Ga0.9375Al0.0625Sb/Al0.1875Ga0.8125As0.6875Sb0.3125, pseudomorphic on InP(110) by ML-HSE06 + spin-orbit coupling (remark: this method failed a lab check) → valence band offset (Al0.0625Ga0.9375Sb relative to Al0.1875Ga0.8125As0.6875Sb0.3125) 0.63 eV
GaAs/Mg0.3125Zn0.6875Se, pseudomorphic on GaAs(001) by ML-HSE06 + spin-orbit coupling (remark: this method failed a lab check) → valence band offset (GaAs relative to Zn0.6875Mg0.3125Se) 1.16 eV